Output of a DFT surrogate for real and hypothetical materials (not calculations):

Compound; Method; Unrelaxed work of separation [J/m²]
1L-PtS2 supported on TiC(100); ML-r2SCAN+rVV10; 0.7